Estimated by a model fitted to DFT

Task: estimate the estimated HSE06 result for the Fe_i-O_i pair in 2H-WS2.
Answer: binding energy of the complex formed via Fe_i(0) + O_i(0) → Fe_i–O_i(0) 1.3 eV

Task: estimate the estimated HSE06 result for the P_Te-Se_Te pair in zinc-blende CdTe.
Answer: reaction energy gain for P_Te(-1) + Se_Te(0) → P_Te–Se_Te(-1) 0.07 eV

Q: What does ML-HSE06 give for the nearest-neighbour pair of the Mg_Si substitutional defect and interstitial H in diamond cubic Si in Fd-3m?
A: The binding energy (positive if they attract) (Mg_Si(0) + H_i(+1) → Mg_Si–H_i(+1)) is 1.27 eV.

Task: estimate the ML-HSE06 result for a nearest-neighbor pair of I on the O site and Ca in place of one Mg atom in rock-salt MgO.
Answer: fixed-charge binding energy (q = +2) 0.24 eV

Task: estimate the surrogate HSE06 result for a Zr_i interstitial beside Lu in place of one Zr atom in monoclinic ZrO2.
Answer: neutral complex dissociation energy 4.52 eV

Q: What does ML-estimated HSE06 give for the O interstitial as a nearest neighbour of interstitial Co in zinc-blende ZnTe?
A: The pair binding energy (Co_i(+1) + O_i(0) → Co_i–O_i(+1)) is 0.27 eV.

Q: What does ML-predicted HSE06 give for Na at a site normally held by Hf with Be on the Hf sublattice as its nearest neighbour in HfO2 in Pca21?
A: The binding energy of the pair in charge state -3 is 1.08 eV.

Task: estimate the ML-predicted HSE06 result for Ag on Ca's site next to Ga on Ca's site in fluorite CaF2.
Answer: energy released by the reaction Ag_Ca(-2) + Ga_Ca(-1) → Ag_Ca–Ga_Ca(-3) -0.1 eV

Q: What does surrogate HSE06 give for Mn on the Y site paired with a F atom at an interstitial site in bixbyite Y2O3?
A: The binding energy of the -2 complex is -0.13 eV.

Task: estimate the ML-predicted HSE06 result for Te occupying one O site adjacent to Ga substituting for Si in α-quartz SiO2.
Answer: binding energy associated with Ga_Si(-1) + Te_O(0) → Ga_Si–Te_O(-1) 0.63 eV

Q: What does ML-HSE06 give for a complex of boron in place of one aluminum atom and antimony in place of one aluminum atom in zinc-blende AlAs?
A: The energy gain upon B_Al(0) + Sb_Al(+1) → B_Al–Sb_Al(+1) is 0.18 eV.

Q: What does ML-estimated HSE06 give for substitutional Mo on the Ga site immediately neighbouring N at a site normally held by O in β-Ga2O3?
A: The binding energy (positive if they attract) (Mo_Ga(0) + N_O(-1) → Mo_Ga–N_O(-1)) is 0.08 eV.

Q: What does surrogate HSE06 give for the first-neighbour pair formed by an extra H atom between lattice sites and a single K interstitial in 4H-SiC?
A: The Fermi-level-dependent binding energy at the conduction band's bottom is 0.89 eV.

Q: What does ML-predicted HSE06 give for substitutional Bi on the C sublattice next to O on the C site in C in Fd-3m?
A: The binding energy (positive if they attract) (between neutral defects) is 5.08 eV.

Q: What does ML-HSE06 give for the 1NN complex of S at a site normally held by O with the Be-on-In substitution in crystalline InGaZnO4, with Ga and Zn ordered in rows?
A: The binding energy (positive if they attract) (between neutral defects) is 1.37 eV.

Q: What does estimated HSE06 give for interstitial C paired with Sn occupying one In site at nearest-neighbour distance in zinc-blende InP?
A: The binding energy of the neutral pair is 0.76 eV.

Task: estimate the ML-predicted HSE06 result for a F_N substitution paired with a Hf atom occupying a Ga site in wurtzite GaN.
Answer: energy gain upon F_N(0) + Hf_Ga(+1) → F_N–Hf_Ga(+1) 0.52 eV

Q: What does ML-estimated HSE06 give for I occupying one Se site as a nearest neighbour of Mg occupying one W site in 2H-WSe2?
A: The binding energy for I_Se(+1) + Mg_W(-2) → I_Se–Mg_W(-1) is 1.2 eV.

Q: What does ML-predicted HSE06 give for Ga at a Sn site paired with substitutional Ge on the Sn sublattice in α-SnO?
A: The binding energy (positive if they attract) (Fermi level at the conduction band's bottom) is 0 eV.

Q: What does ML-estimated HSE06 give for Mn on Ti's site next to W on Ti's site in rutile TiO2 in P42/mnm?
A: The energy lowering upon pairing, Mn_Ti(+2) + W_Ti(+2) → Mn_Ti–W_Ti(+4) is -0.11 eV.

Q: What does surrogate HSE06 give for the 1NN complex of an extra Cu atom between lattice sites with the Zr_Ga substitutional defect in cubic GaP?
A: The binding energy (positive if they attract) (Fermi level at mid-gap) is -0.07 eV.

Task: estimate the ML-estimated HSE06 result for a complex of a nitrogen atom occupying a germanium site and interstitial fluorine in germanium.
Answer: equilibrium binding energy at the conduction band's bottom 0.31 eV

Q: What does estimated HSE06 give for an Al_Si substitution next to carbon on the oxygen site in hafnon, HfSiO4?
A: The charge-conserving binding energy for Al_Si(-1) + C_O(+2) → Al_Si–C_O(+1) is 1.35 eV.

Q: What does ML-predicted HSE06 hybrid DFT give for interstitial vanadium (V, which isn't a vacancy) next to interstitial Zn in wurtzite ZnO in P63mc?
A: The binding energy (positive if they attract) (between neutral defects) is 0.19 eV.